| Formula | Theory | Remark | Mass per unit volume [g cm⁻³] |
|---|---|---|---|
| ZrO2–SrO–HfO2 glass (48 mol% ZrO2, 33 mol% SrO, 19 mol% HfO2) | ML-r2SCAN+rVV10 | a learned potential made the glass | 5.77 |
| amorphous Hf49Cr29Al22 oxynitride with 12% N | ML-r2SCAN+rVV10 | a learned potential made the glass | 7.00 |
| ZrO2-TiO2-HfO2 glass (molar ratio 66:25:9) | ML-r2SCAN+rVV10 | a learned potential made the glass | 5.55 |
| amorphous Zr62Sn38 oxide | ML-r2SCAN+rVV10 | a learned potential made the glass | 5.87 |
| SiO2–In2O3 glass (75 mol% SiO2, 25 mol% In2O3) | ML-r2SCAN+rVV10 | a learned potential made the glass | 4.00 |
| As43Se30Ge27 glass | ML-r2SCAN+rVV10 | a learned potential made the glass | 4.69 |
| As60Te24Ge10Sb6 glass | ML-r2SCAN+rVV10 | a learned potential made the glass | 5.20 |
| Ta0.93Ca0.07O0.96N0.96 glass | ML-r2SCAN+rVV10 | a learned potential made the glass | 8.60 |
| Al86Ge7B7 glass | ML-r²SCAN | a learned potential made the glass | 3.59 |
| amorphous La80Fe13Si7 oxynitride with 5% N | ML-r2SCAN+rVV10 | a learned potential made the glass | 5.99 |
| HfO2–ZnO glass (55 mol% HfO2, 45 mol% ZnO) | ML-r2SCAN+rVV10 | a learned potential made the glass | 8.14 |
| ZrO2–Al2O3–TiO2–HfO2 glass (52.2 mol% ZrO2, 11.1 mol% Al2O3, 21.1 mol% TiO2, 15.6 mol% HfO2) | ML-r2SCAN+rVV10 | a learned potential made the glass | 5.47 |
| SiO2-TiO2-GeO2 glass (molar ratio 54:26:20) | ML-r2SCAN+rVV10 | a learned potential made the glass | 2.79 |
| amorphous Zr76Ta16Ba8 oxide | ML-r2SCAN+rVV10 | a learned potential made the glass | 5.94 |
| La2O3–ZrO2–TiO2 glass (33.3 mol% La2O3, 46.7 mol% ZrO2, 20 mol% TiO2) | ML-r2SCAN+rVV10 | a learned potential made the glass | 5.70 |
| SnO2–Al2O3–SiO2 glass (79.1 mol% SnO2, 9.9 mol% Al2O3, 11 mol% SiO2) | ML-r2SCAN+rVV10 | a learned potential made the glass | 5.71 |
| ZnO–SiO2–WO3 glass (47 mol% ZnO, 27 mol% SiO2, 26 mol% WO3) | ML-r2SCAN+rVV10 | a learned potential made the glass | 4.91 |
| HfO2–Al2O3–La2O3–TiO2 glass (59.3 mol% HfO2, 14.2 mol% Al2O3, 9.3 mol% La2O3, 17.3 mol% TiO2) | ML-r2SCAN+rVV10 | a learned potential made the glass | 7.02 |
| Ta2O5-Ga2O3-Nb2O5 glass (molar ratio 80:12:8) | ML-r2SCAN+rVV10 | a learned potential made the glass | 6.94 |
| Ti50Fe34B16 glass | ML-r²SCAN | a learned potential made the glass | 5.59 |
| amorphous Hf80Sc10Cu10 oxynitride with 32% N | ML-r2SCAN+rVV10 | a learned potential made the glass | 9.16 |
| amorphous S48Nb52 | ML-r2SCAN+rVV10 | a learned potential made the glass | 6.03 |
| amorphous Ge49In4Se47 | ML-r2SCAN+rVV10 | a learned potential made the glass | 4.93 |
| amorphous Sb50Se24Te26 | ML-r2SCAN+rVV10 | a learned potential made the glass | 5.71 |
| amorphous N29Hf29Si21Y21 oxide | ML-r2SCAN+rVV10 | a learned potential made the glass | 5.54 |
| In2O3-SnO2-SiO2 glass (molar ratio 78.6:14.3:7.1) | ML-r2SCAN+rVV10 | a learned potential made the glass | 6.71 |
| HfO2–Ga2O3–SiO2–SrO glass (79.1 mol% HfO2, 7 mol% Ga2O3, 7.5 mol% SiO2, 6.4 mol% SrO) | ML-r2SCAN+rVV10 | a learned potential made the glass | 8.17 |
| Se55Ge34S11 glass | ML-r2SCAN+rVV10 | a learned potential made the glass | 3.95 |
| Nb2O5–SrO–ZrO2 glass (39.9 mol% Nb2O5, 53.1 mol% SrO, 7 mol% ZrO2) | ML-r2SCAN+rVV10 | a learned potential made the glass | 4.60 |
| ZnO–Ga2O3–GeO2 glass (56.3 mol% ZnO, 19.8 mol% Ga2O3, 24 mol% GeO2) | ML-r2SCAN+rVV10 | a learned potential made the glass | 5.13 |
| Al0.76Zr0.24ON0.41 glass | ML-r2SCAN+rVV10 | a learned potential made the glass | 3.83 |
| Zr0.87Mg0.08B0.05O0.06N1.22 glass | ML-r2SCAN+rVV10 | a learned potential made the glass | 5.36 |